Surrogate-model predictions

The Li interstitial as a nearest neighbour of W at a site normally held by Ca in CaF2 (space group Fm-3m) was studied in surrogate HSE06, where its energy lowering upon pairing, W_Ca(-1) + Li_i(+1) → W_Ca–Li_i(0) equals 1.04 eV.

Within surrogate HSE06, an interstitial O atom immediately neighbouring N substituting for S in bulk 2H-MoS2 is found to have a binding energy (positive if they attract) (N_S(0) + O_i(0) → N_S–O_i(0)) of 0.55 eV.

B(Ni) diffusing via V(Ni) in NiSi2 (space group Fm-3m) (fluorite-type) was studied in estimated r2SCAN, where its migration barrier equals 2.52 eV.

Be substituting for Zn paired with interstitial F at nearest-neighbour distance in InGaZnO4 (space group P2/m) (an ordered alloy) was studied in surrogate HSE06, where its binding energy (positive if they attract) (Be_Zn(0) + F_i(+1) → Be_Zn–F_i(+1)) equals 0.73 eV.

Within ML-estimated r2SCAN, Lu on interstitial sites in the +3 charge state in HfO2 (space group P21/c) (monoclinic) is found to have a diffusion barrier of 2.26 eV.

Within ML-HSE06, F substituting for C next to substitutional O on the C sublattice in 4H-SiC is found to have a charge-neutral pair binding energy of 1.57 eV.

Interstitial K next to substitutional La on the Mg site in rock-salt MgO was studied in ML-estimated HSE06, where its binding energy evaluated at the valence band's top equals -0.41 eV.

As atom at an interstitial site in charge state +5 in ZnO (space group P63mc) (wurtzite) was studied in ML-estimated r2SCAN, where its migration enthalpy equals 1.98 eV.